Output of a DFT surrogate (not calculations):

an ML model of a dielectric-dependent hybrid+SOC run on β-Ga2O3–β-Ga1.5In0.5O3 heterointerface, pseudomorphic on β-Ga2O3(001) (remark: this method failed a lab check) finished: band offset VBM(first layer) − VBM(second layer) = -0.12 eV
an ML model of a dielectric-dependent hybrid+SOC run on lead titanate–barium titanate heterointerface, pseudomorphic on Ba0.5Pb0.5SnO3(001) (remark: this method failed a lab check) finished: band offset VBM(first layer) − VBM(second layer) = 0.70 eV
an ML model of a dielectric-dependent hybrid+SOC run on β-Ga1.25Al0.75O3–β-AlGa0.5In0.5O3 heterointerface, pseudomorphic on β-In0.25Ga1.75O3(−201) (remark: this method failed a lab check) finished: band offset VBM(first layer) − VBM(second layer) = -0.21 eV
an ML model of a dielectric-dependent hybrid+SOC run on barium titanate–LaLu0.75Sc0.25O3 heterointerface, pseudomorphic on SrZrO3(001) (remark: this method failed a lab check) finished: band offset VBM(first layer) − VBM(second layer) = 0.07 eV
an ML model of a dielectric-dependent hybrid+SOC run on Ba0.5Ca0.5Hf0.25Ti0.75O3–Pb0.5Ba0.5TiO3 heterointerface, pseudomorphic on Ba0.5Pb0.5TiO3(001) (remark: this method failed a lab check) finished: band offset VBM(first layer) − VBM(second layer) = -1.01 eV
an ML model of a dielectric-dependent hybrid+SOC run on Ba0.5Pb0.5ZrO3/PbHfO3 on SrHf0.75Ti0.25O3(001) (remark: this method failed a lab check) finished: band offset VBM(first layer) − VBM(second layer) = -0.16 eV
an ML model of a dielectric-dependent hybrid+SOC run on PbTi0.5Sn0.5O3–strontium zirconate heterointerface, pseudomorphic on Sr0.5Pb0.5TiO3(001) (remark: this method failed a lab check) finished: band offset VBM(first layer) − VBM(second layer) = 1.21 eV
an ML model of a dielectric-dependent hybrid+SOC run on lanthanum aluminate–PbSn0.75Zr0.25O3 heterointerface, pseudomorphic on NdGaO3(001) (remark: this method failed a lab check) finished: band offset VBM(first layer) − VBM(second layer) = -0.71 eV
an ML model of a dielectric-dependent hybrid+SOC run on β-In0.25Al0.75GaO3–β-Al0.75In0.5Ga0.75O3 heterointerface, pseudomorphic on β-Ga2O3(010) (remark: this method failed a lab check) finished: band offset VBM(first layer) − VBM(second layer) = -0.03 eV
an ML model of a dielectric-dependent hybrid+SOC run on β-Al1.25In0.5Ga0.25O3–β-In0.5Al1.5O3 heterointerface, pseudomorphic on β-Ga2O3(010) (remark: this method failed a lab check) finished: band offset VBM(first layer) − VBM(second layer) = 0.08 eV
an ML model of a dielectric-dependent hybrid+SOC run on K0.5Ag0.5Ta0.75Nb0.25O3–BiAlO3 heterointerface, pseudomorphic on SrTiO3(001) (remark: this method failed a lab check) finished: band offset VBM(first layer) − VBM(second layer) = -0.21 eV
an ML model of a dielectric-dependent hybrid+SOC run on β-AlGaO3/β-Al0.25In0.5Ga1.25O3 on β-Al2O3(010) (remark: this method failed a lab check) finished: band offset VBM(first layer) − VBM(second layer) = -0.26 eV
an ML model of a dielectric-dependent hybrid+SOC run on Ca0.5Pb0.5ZrO3/Ba0.5Pb0.5HfO3 on PbZrO3(001) (remark: this method failed a lab check) finished: band offset VBM(first layer) − VBM(second layer) = 0.51 eV
an ML model of a dielectric-dependent hybrid+SOC run on AgSbO3/LaScO3 on Sr0.5Ca0.5SnO3(001) (remark: this method failed a lab check) finished: band offset VBM(first layer) − VBM(second layer) = 0.61 eV
an ML model of a dielectric-dependent hybrid+SOC run on potassium niobate–Pb0.5Ba0.5HfO3 heterointerface, pseudomorphic on AgTaO3(001) (remark: this method failed a lab check) finished: band offset VBM(first layer) − VBM(second layer) = -0.71 eV
an ML model of a dielectric-dependent hybrid+SOC run on β-Al1.25In0.25Ga0.5O3–β-Ga1.75Al0.25O3 heterointerface, pseudomorphic on β-Al0.5In0.25Ga1.25O3(−201) (remark: this method failed a lab check) finished: band offset VBM(first layer) − VBM(second layer) = -0.12 eV
an ML model of a dielectric-dependent hybrid+SOC run on CaGe0.5Ti0.5O3–calcium titanate heterointerface, pseudomorphic on BiAl0.75Sc0.25O3(001) (remark: this method failed a lab check) finished: band offset VBM(first layer) − VBM(second layer) = -0.32 eV
an ML model of a dielectric-dependent hybrid+SOC run on strontium stannate–yttrium indium oxide heterointerface, pseudomorphic on AgTaO3(001) (remark: this method failed a lab check) finished: band offset VBM(first layer) − VBM(second layer) = -0.96 eV
an ML model of a dielectric-dependent hybrid+SOC run on Pb0.5Ba0.5TiO3–La0.5Y0.5Ga0.25Sc0.75O3 heterointerface, pseudomorphic on Ba0.5Ca0.5TiO3(001) (remark: this method failed a lab check) finished: band offset VBM(first layer) − VBM(second layer) = 1.01 eV
an ML model of a dielectric-dependent hybrid+SOC run on KSb0.5Ta0.5O3–potassium niobate heterointerface, pseudomorphic on PbTiO3(001) (remark: this method failed a lab check) finished: band offset VBM(first layer) − VBM(second layer) = -0.54 eV
an ML model of a dielectric-dependent hybrid+SOC run on bismuth indate–BaTi0.75Sn0.25O3 heterointerface, pseudomorphic on PbSnO3(001) (remark: this method failed a lab check) finished: band offset VBM(first layer) − VBM(second layer) = 0.74 eV
an ML model of a dielectric-dependent hybrid+SOC run on β-Al1.25In0.25Ga0.5O3–β-In0.25Al0.75GaO3 heterointerface, pseudomorphic on β-Al0.5Ga1.5O3(001) (remark: this method failed a lab check) finished: band offset VBM(first layer) − VBM(second layer) = -0.19 eV
an ML model of a dielectric-dependent hybrid+SOC run on La0.5Bi0.5Al0.75Sc0.25O3–sodium antimonate heterointerface, pseudomorphic on BaZr0.25Ge0.75O3(001) (remark: this method failed a lab check) finished: band offset VBM(first layer) − VBM(second layer) = 0.94 eV
an ML model of a dielectric-dependent hybrid+SOC run on Pb0.5Ba0.5HfO3–Sr0.5Ba0.5HfO3 heterointerface, pseudomorphic on Ba0.5Sr0.5ZrO3(001) (remark: this method failed a lab check) finished: band offset VBM(first layer) − VBM(second layer) = 0.78 eV